Estimates for ideal, clean interfaces

ML-predicted r2SCAN+rVV10 gives I4/mmm Cs2HgO2(101) on C2/c Nb2O5(001) an ideal work of separation (W_sep) of 0.28 J/m^2. ML-predicted r2SCAN+rVV10 predicts that trigonal MgO2H2(0001) with a cubic cesium lead chloride (100) overlayer has an ideal work of separation (W_sep) of 0.33 J/m^2. ML-predicted r2SCAN+rVV10 predicts that hexagonal molybdenum mononitride (11-20) with a tetragonal molybdenum dioxide (101) overlayer has an ideal work of separation (W_sep) of 3.69 J/m^2. ML-predicted r2SCAN+rVV10 gives cubic MgPd(110) with a fluorite-type PtIn2(111) overlayer an ideal work of separation (W_sep) of 1.76 J/m^2. ML-predicted r2SCAN+rVV10 gives orthorhombic PtGeSe(010) with a cubic SnF3(100) overlayer an ideal work of separation (W_sep) of 0.44 J/m^2. ML-predicted r2SCAN+rVV10 predicts that cubic cesium chloride (110) with a tetragonal Th2N2Te(103) overlayer has an ideal work of separation (W_sep) of 0.38 J/m^2. ML-predicted r2SCAN+rVV10 predicts that orthorhombic BaPdS2(010) with a rhombohedral arsenic(0001) overlayer (remark: this method failed a lab check: work of separation) has an ideal work of separation (W_sep) of 0.41 J/m^2. ML-predicted r2SCAN+rVV10 gives tetragonal TiGa3(001) with a cubic niobium-tin(100) overlayer an ideal work of separation (W_sep) of 3.37 J/m^2. ML-predicted r2SCAN+rVV10 gives orthorhombic Pt3Ge2(100) with a cubic Mo3Ga(110) overlayer an ideal work of separation (W_sep) of 4.29 J/m^2. ML-predicted r2SCAN+rVV10 gives cubic zirconia(110) with a C15 HfMo2(110) overlayer (remark: this method failed a lab check: work of separation) an ideal work of separation (W_sep) of 2.84 J/m^2. ML-predicted r2SCAN+rVV10 gives orthorhombic Pt3Ge2(100) with a hexagonal holmium(10-10) overlayer an ideal work of separation (W_sep) of 4.18 J/m^2. ML-predicted r2SCAN+rVV10 gives P6/mmm NbAu2(10-11) on P63/mmc Ta2GaC(0001) an ideal work of separation (W_sep) of 4.65 J/m^2. ML-predicted r2SCAN+rVV10 predicts that dimolybdenum nitride (101) (anti-anatase structure) covered by ruthenium(0001) (remark: this method has passed no lab check, and failed one on pairs that react) has a separation work of 4.31 J/m^2. ML-predicted r2SCAN+rVV10 gives orthorhombic silver selenate (001) with a hexagonal Zr3Al3C5(0001) overlayer (remark: this method failed a lab check: work of separation) an ideal work of separation (W_sep) of 3.24 J/m^2. ML-predicted r2SCAN+rVV10 gives orthorhombic La2TiO5(100) with a monoclinic Pt5Se4(001) overlayer (remark: this method failed a lab check: work of separation) an ideal work of separation (W_sep) of 0.92 J/m^2. ML-predicted r2SCAN+rVV10 predicts that cubic YPt3(110) with a hexagonal YGa2(0001) overlayer has an ideal work of separation (W_sep) of 4.29 J/m^2. ML-predicted r2SCAN+rVV10 gives monoclinic ditellurium pentoxide (001) with a trigonal Rb2PtC2(11-20) overlayer an ideal work of separation (W_sep) of 1.36 J/m^2. ML-predicted r2SCAN+rVV10 predicts that rhombohedral LaCuO2(01-12) with a hexagonal aluminum nitride (10-10) overlayer has an ideal work of separation (W_sep) of 1.66 J/m^2. ML-predicted r2SCAN+rVV10 gives cubic silicon(100) with a cubic aluminum phosphide (100) overlayer an ideal work of separation (W_sep) of 2.21 J/m^2. ML-predicted r2SCAN+rVV10 predicts that hexagonal beryllium(0001) with a rhombohedral nickel carbide (01-12) overlayer has an ideal work of separation (W_sep) of 4.07 J/m^2. ML-predicted r2SCAN+rVV10 predicts that cubic zinc selenide (110) with an anti-ThCr2Si2-type Gd2BiO2(101) overlayer (remark: this method failed a lab check: work of separation) has an ideal work of separation (W_sep) of 0.61 J/m^2. ML-predicted r2SCAN+rVV10 predicts that fcc platinum(110) with an orthorhombic Zr3AlN(010) overlayer has an ideal work of separation (W_sep) of 6.14 J/m^2. ML-predicted r2SCAN+rVV10 gives P4/mmm TiAlN2(001) [rock salt (100)] on Fm-3m CaO(100) (remark: this method failed a lab check: work of separation) an ideal work of separation (W_sep) of 1.25 J/m^2. ML-predicted r2SCAN+rVV10 gives bcc tungsten(110) with a D03 triiron silicide (110) overlayer an ideal work of separation (W_sep) of 5.02 J/m^2.